Task: estimate the ML-r2SCAN+rVV10 result for the ML MoS2/VN (100) interface.
Answer: unrelaxed work of separation W_sep 0.7 J/m2

Task: estimate the ML-r2SCAN meta-GGA result for a neutral missing germanium atom (v_{Ge}) in Ga2 Ge1 Zr9 in P4/mmm, #123 (Ge-rich conditions).
Answer: formation enthalpy 3.7 eV

Task: estimate the ML-r2SCAN+rVV10 result for Be1 Na1 Sb1 in P6_3/mmc, #194.
Answer: directionally averaged lattice thermal conductivity κl at 300 K for a monoisotopic composition (Peierls–Boltzmann equation, r2SCAN) 8 W/(m·K)

Q: What does ML-r2SCAN+rVV10 give for Ta(110) on MoO2(100) (tugarinovite structure) (remark: this method failed a lab check)?
A: The work of separation is 3.3 J/m2.

Q: What does ML-r2SCAN meta-GGA give for Hf2TaRe3 in C2/m?
A: The predicted band-gap energy is 0.0 eV.

Task: estimate the ML-r2SCAN+rVV10 result for Br1 Cl2 Tl3 in Immm, #71.
Answer: hole mass 0.4 m0

Task: estimate the ML-r2SCAN+U result for SrFe3Pb7F24 in R-3.
Answer: shear elastic modulus 23 GPa

Q: What does ML-r2SCAN meta-GGA give for Bi1 O4 Tl1 in P2/c, #13?
A: The E_form is -0.8 eV/atom.

Task: estimate the ML-r2SCAN meta-GGA result for Bi7 Cr18 In7 S48 in Cm, #8 (remark: without LO-TO splitting).
Answer: highest phonon wavenumber at q = 0 (without LO–TO splitting) 380 cm⁻¹

Q: What does ML-r2SCAN with HSE06's shift give for melt-quenched amorphous InAsTeS (atomic ratio In:As:Te:S = 9:2:22:67) (remark: a learned potential made the glass; this method failed a lab check)?
A: The predicted Tauc band gap is 1.1 eV.

Task: estimate the ML-r2SCAN meta-GGA result for a-SiO2/HoO_x/a-HfO2 (remark: a learned potential made the glass; this method failed a lab check; the HfO2 is largely crystalline).
Answer: threshold voltage shift ΔVth -0.34 V

Task: estimate the ML-r2SCAN with HSE06 band edges result for beryllium replacing boron (Be_{B}) in takedaite (Ca3(BO3)2) (remark: further charges may be stable).
Answer: (0/-) charge transition level above the VBM 1.5 eV